Within ML-HSE06, Nb on the Hf site in orthorhombic HfSrO3 (space group Pnma, #62) (remark: further charges may be stable) is found to have a (-/0) thermodynamic transition level below the conduction band edge of 1.16 eV. Within ML-r2SCAN, orthorhombic Ca-Ag-Al compound CaAg2Al (space group Pnma, #62) is found to have an interband part of Im ε(ω) at a photon energy of 1.25 eV of 33.6. YMgIr2 (space group R-3m) was studied in ML-r2SCAN, where its mass per unit volume equals 11.4 g cm⁻³. tetragonal Sr-Mg-Au compound SrMg4Au4 (space group P42/nmc, #137) was studied in ML-r2SCAN, where its resistivity–mean free path product along the worst axis equals 19.2 ×10⁻¹⁶ Ω m². Within ML-r2SCAN+rVV10 shifted to the HSE06 gap, Fr2LiGdBr6 (space group Fm-3m) is found to have a lowest photon energy with direct absorption coefficient α_dir ≥ 1 μm⁻¹ of 5.27 eV. monoclinic cesium rhenium oxide CsReO4 (space group C2/m, #12) was studied in ML-r2SCAN, where its Fröhlich polaron coupling constant for holes equals 19.7. tetragonal Y-Au-Ir compound Y4AuIr3 (space group P4/mmm, #123) was studied in ML-r2SCAN, where its hyperbolic window width equals 0.000 eV. rhombohedral BeSrSeS (space group R3m, #160) was studied in ML-HSE06, where its estimated direct gap Eg,dir with spin-orbit coupling included equals 3.31 eV. Within ML-r2SCAN+rVV10 with HSE06 band edges, H at an interstitial site in triclinic Cd2Si2AsP3 (space group P-1, #2) (in the growth that favours it most) (remark: further charges may be stable) is found to have a charge-state -1 formation energy (EF at the VB maximum) of 2.97 eV. rhombohedral Ca-Ni-Ir compound CaNiIr2 (space group R3m, #160) was studied in ML-r2SCAN, where its sound velocity vT (shear mode) equals 2.22 km/s. CsLiAl6As4S4 (space group P-4m2) was studied in ML-r2SCAN, where its net spin moment equals 0.000 μB per atom. CuAlSTe4 (space group I-4) was studied in ML-r2SCAN+rVV10 and r2SCAN, where its maximum TSM electromechanical coupling k² equals 1.6 %.